Values estimated by a neural network (not calculations):

We ran ML-r²SCAN on the neutral Cu vacancy (VCu) in Cu₆In₇Al₁₄Ba₉ [Cm, no. 8] (μ_Cu at the Cu-rich limit) and found that its formation energy is 0.55 eV.